Machine-learning estimates, not calculations

We ran ML-r²SCAN+rVV10 on the Cr(110)–MoSi2(101) interface (remark: this method has passed no lab check, and failed one on pairs that react) and found that its reversible work per unit area to separate the interface into two free surfaces is 4.1 J m⁻².
When TiAl3(112) on top of TiRe(100) is calculated with ML-r²SCAN+rVV10, the work per unit area to separate the interface into two free surfaces is 4.6 J m⁻².
We ran ML-r²SCAN+rVV10 on MoSi2(001) on top of CoSi(100) and found that its work per unit area to separate the interface into two free surfaces is 3.9 J m⁻².
We ran ML-r²SCAN+rVV10 on SiGe(110) on top of SrGd2O4(001) and found that its work per unit area to separate the interface into two free surfaces is 1.4 J m⁻².
We ran ML-r²SCAN+rVV10 on Ru(10-10) on top of MgAs4(100) (remark: this method failed a lab check: work of separation) and found that its work per unit area to separate the interface into two free surfaces is 2.9 J m⁻².
We ran ML-r²SCAN+rVV10 on SrMg(111) on top of BaMg2As2(0001) (remark: this method failed a lab check: work of separation) and found that its work per unit area to separate the interface into two free surfaces is 1 J m⁻².